Surrogate-model predictions

YB4(100) grown on Dy(0001) was studied in ML-predicted r2SCAN+rVV10, where its work per unit area to separate the interface into two free surfaces equals 2.99 J/m2.

Within ML-predicted r2SCAN+rVV10, P4/mmm TaRu(110) on F-43m ZnTe(100) (remark: this method failed a lab check: work of separation) is found to have a work per unit area to separate the interface into two free surfaces of 1.67 J/m2.

Within ML-predicted r2SCAN+rVV10, W(110) on LaGaO3(120) (orthorhombic perovskite structure) (remark: this method failed a lab check: a work of adhesion's change between two substrates) is found to have a reversible work per unit area to separate the interface into two free surfaces of 2.06 J/m2.

NbAu2(11-20) grown on Mo3Si(110) was studied in ML-predicted r2SCAN+rVV10, where its work per unit area to separate the interface into two free surfaces equals 4.21 J/m2.

the Cu(111)–MgO(110) interface was studied in ML-predicted r2SCAN+rVV10 (remark: this method failed a lab check: a work of adhesion's change between two substrates), where its reversible work per unit area to separate the interface into two free surfaces equals 1.59 J/m2.

Within ML-predicted r2SCAN+rVV10, Pd(111) on Ti-ended Ti2SC(0001) (211 MAX structure) (remark: this method has passed no lab check, and failed one on pairs that react) is found to have a reversible work per unit area to separate the interface into two free surfaces of 5.46 J/m2.

KTbS2(10-14) grown on PtAs2(110) was studied in ML-predicted r2SCAN+rVV10, where its work per unit area to separate the interface into two free surfaces equals 0.68 J/m2.

PrH2(111) grown on MgSb2O6(001) was studied in ML-predicted r2SCAN+rVV10 (remark: this method failed a lab check: work of separation), where its work per unit area to separate the interface into two free surfaces equals 3.79 J/m2.

Within ML-predicted r2SCAN+rVV10, Ir(100) grown on CuInO2(11-20) (remark: this method failed a lab check: work of separation) is found to have a work per unit area to separate the interface into two free surfaces of 2.13 J/m2.

I4/mcm Zr2Ni(110) on Fm-3m NaI(100) was studied in ML-predicted r2SCAN+rVV10 (remark: this method failed a lab check: work of separation), where its work per unit area to separate the interface into two free surfaces equals 0.82 J/m2.

Within ML-predicted r2SCAN+rVV10, Fm-3m YH2(111) on P-6m2 WC(11-20) is found to have a work per unit area to separate the interface into two free surfaces of 2.56 J/m2.

Within ML-predicted r2SCAN+rVV10, TmAu(100) grown on LaNi2(100) is found to have a work per unit area to separate the interface into two free surfaces of 2.91 J/m2.

Im-3m Li(110) on P21/m Ir4Si5(10-1) was studied in ML-predicted r2SCAN+rVV10, where its work per unit area to separate the interface into two free surfaces equals 2.46 J/m2.

Within ML-predicted r2SCAN+rVV10, TiSi2(010) [Cmcm] grown on ScNi2(111) is found to have a work per unit area to separate the interface into two free surfaces of 4.24 J/m2.

Within ML-predicted r2SCAN+rVV10, P4/mmm NbIr(100) on P6/mmm ZrB2(0001) is found to have a work per unit area to separate the interface into two free surfaces of 6.27 J/m2.

AlSb(110) grown on YFeO3(001) was studied in ML-predicted r2SCAN+rVV10, where its work per unit area to separate the interface into two free surfaces equals 1.35 J/m2.